melt-quenched amorphous Si$_{0.42}$N$_{0.49}$O$_{0.09}$ (2.537 g/cc) by ML-DFT (r2SCAN) (remark: a learned potential made the glass) => static dielectric constant 6.23
cubic AlAs(110) covered by cubic Ni(111) by ML-r2SCAN+rVV10 with HSE06 band edges (remark: this method failed a lab check) => electron barrier 0.72 eV
Sc2CoGa6 [Fm-3m] by ML-DFT (r2SCAN) => predicted band gap 0.00 eV
a-Co$_{0.62}$Fe$_{0.32}$B$_{0.06}$ by ML-DFT (r2SCAN) (remark: a learned potential made the glass) => density 8.31 g/cm³
Lu$_{2}$YLaO$_{8}$ [No. 82] by ML-r2SCAN+U => mean electron mass 2.58 m_e
crystalline W$_{3}$Ta/HfO$_{2}$ gate stack, with 7 interfacial O atoms per nm² by ML-DFT (r2SCAN) (remark: a learned potential made the glass; this method failed a lab check) => effective work function 4.12 eV
TiCu–6H-SiC(0001) interface by ML-r2SCAN with HSE06 band edges (remark: this method failed a lab check) => electron barrier 0.94 eV
Al(001) deposited on fluorite-type CoSi$_{2}$(110) by ML-r2SCAN+rVV10 (remark: this method failed a lab check) => work of separation 2.83 J/m²
Pd$_{3}$Ca$_{2}$Sb$_{4}$ [No. 139] by ML-r2SCAN+rVV10 => predicted band gap 0.00 eV
NaK$_{2}$BP$_{2}$ [No. 12] by ML-hybrid DFT (HSE06) => electronic permittivity 4.02
melt-quenched amorphous In$_{0.61}$B$_{0.32}$Sn$_{0.07}$O$_{1.535}$ by ML-r2SCAN+rVV10 (remark: a learned potential made the glass) => Young's modulus 96 GPa
GdB6 on c-BN(110) by ML-DFT (r2SCAN) => interface energy 3.83 J/m²
monolayer WSSe (S side down) on HfSiS by ML-r2SCAN+rVV10 => unrelaxed work of separation 0.29 J/m²
NbCoCa$_{2}$O$_{6}$ [No. 225], Cl substituting for O (Cl$_{\mathrm{O}}$), at the chemical potential limit most favorable to the defect by ML-r2SCAN with HSE06 band edges (remark: further charges may be stable) => formation energy with Fermi level in mid gap 2.18 eV
amorphous Nb74Ti26 oxide by ML-r2SCAN+rVV10 (remark: a learned potential made the glass) => Young's modulus 77 GPa
Zr5O2 [C2/c], (100) surface by ML-DFT (r2SCAN) => work function 3.17 eV
Mn$_{4}$LaCa$_{3}$O$_{12}$ [No. 6] by ML-hybrid DFT (HSE06) => predicted band gap 0.00 eV
Mn$_{4}$BeO$_{10}$ [No. 2] by ML-r2SCAN+U => hole mass 5.1 m_e
NpMnCaO$_{6}$ [No. 163] by ML-DFT (r2SCAN) => hole mass 7.6 m_e
PbHf$_{x}$Ti$_{1-x}$O$_{3}$ (x = 0.75)/La$_{0.5}$Bi$_{0.5}$Lu$_{0.5}$Y$_{0.5}$O$_{3}$ heterostructure (substrate: SrZr$_{0.5}$Ti$_{0.5}$O$_{3}$(001)) by an ML model of a dielectric-dependent hybrid + spin-orbit coupling (remark: this method failed a lab check) => hole barrier from the first layer into the second -0.10 eV
Rh in Cu at 600 K by ML-DFT (r2SCAN) => free energy of segregation to grain boundaries -0.13 eV
Ca$_{2}$BaCs$_{3}$Cl$_{9}$ [No. 164] by ML-r2SCAN+rVV10 => energy of formation -2.67 eV/atom
amorphous B0.9Si0.1O1.22Dy0.52 on Ge by ML-r2SCAN with hybrid band edges (remark: a learned potential made the glass; this method failed a lab check; 4f levels left out) => electron barrier 3.40 eV
SnAuTi$_{2}$ [No. 216] by ML-DFT (r2SCAN) => phonon-limited resistivity at 300 K 79 μΩ cm